Fe6Ga2Al [C2/m], (101) surface plane | ML-DFT (r2SCAN) | vacuum work function: 4.56 eV
Mg5Ga [Amm2], (010) surface plane | ML-DFT (r2SCAN) | vacuum work function: 3.74 eV
Li2InSn2 [I41/amd], (103) surface | ML-DFT (r2SCAN) | vacuum work function: 3.92 eV
TaGa2N3 [Pnma], (110) surface plane | ML-DFT (r2SCAN) | vacuum work function: 3.89 eV